Learned estimates of DFT results (not simulated directly).

Y2CuCd2P3 (P6_3/mmc) by ML-DFT (r2SCAN) → m*_DOS (electrons) 1.6 mₑ